Li3Co2CrO6 (Imm2) by ML-r2SCAN+U and HSE06 => static relative permittivity 10.9
V2O3(SeO4)2 (C2/c) by ML-DFT-r2SCAN => static relative permittivity 12.4
Zn2SiGeN4 (Pmn21) by ML-DFT-r2SCAN => static relative permittivity 9.6
triclinic Pr₃YH₈Br₃ClO₈ (P-1) by ML-r2SCAN and r2SCAN+rVV10 => static relative permittivity 9.6
orthorhombic PbLaCuS₃ (Pnma) by ML-r2SCAN and r2SCAN+rVV10 => static relative permittivity 35.6
orthorhombic Sr₄In₂Bi₂Te₅S₅ (Cmc2₁) by ML-r2SCAN+rVV10 => static relative permittivity 25.7
triclinic Na₃Al(BO₃)₂ (P-1) by ML-DFT-r2SCAN => static relative permittivity 6.16
monoclinic AgAuP₃ (C2/m) by ML-DFT-r2SCAN => static relative permittivity 15.8
orthorhombic TePb₂C₂O₈ (Pmmn) by ML-DFT-HSE06 => static relative permittivity 28.8
monoclinic La₆Ga₁₁NbO₂₈ (C2) by ML-r2SCANh => static relative permittivity 19.0
rhombohedral MgTiMoO₆ (R3) by ML-DFT-r2SCAN => static relative permittivity 29.7
orthorhombic Mg₄HgS₅ (Cmc2₁) by ML-r2SCAN and r2SCAN+rVV10 => static relative permittivity 8.0
monoclinic Mg₃O₂S (C2/m) by ML-r2SCAN+U and HSE06 => static relative permittivity 13.1
MnInGaSe4 (I-4) by ML-r2SCAN and r2SCAN+rVV10 => static relative permittivity 9.5
CuCrO2 (P63/mmc) by ML-DFT-r2SCAN => static relative permittivity 9.2
cubic Rb₂TlAsO₃ (P2₁3) by ML-r2SCAN+U+rVV10, with HSE06's ε∞ => static relative permittivity 8.6